## Be8Pd4Co (I-42m, No. 121)
ML-r2SCAN results
bulk modulus: 166 GPa

## InZr2Hf3 (Cmmm, No. 65)
ML-r2SCAN results
bulk modulus: 101 GPa

## OsBa2 (I4_1/amd, No. 141)
ML-r2SCAN results
bulk modulus: 20 GPa

## Au12Ni13BeCa9 (P-1, No. 2)
ML-r2SCAN results
bulk modulus: 96 GPa

## Ca2DyCu2GaO7 (P1)
ML-r2SCAN results
bulk modulus: 133 GPa

## SnPtLi (P6_3/mmc, No. 194)
ML-r2SCAN results
bulk modulus: 103 GPa

## NaGeS2 (P2/c, No. 13)
ML-r²SCAN+rVV10 results
bulk modulus: 27 GPa

## CuB2O4 (Pbcn, No. 60)
ML-r2SCAN results
bulk modulus: 68 GPa

## TiMgLaN3 (Pnma, No. 62)
ML-r2SCAN results
bulk modulus: 142 GPa

## Ta6NbAl (Pm-3)
ML-r2SCAN results
bulk modulus: 193 GPa

## Ag2Mg9La (I4_1/amd, No. 141)
ML-r2SCAN results
bulk modulus: 46 GPa

## TlCuPaS3 (Cmcm)
ML-r2SCAN results
bulk modulus: 39 GPa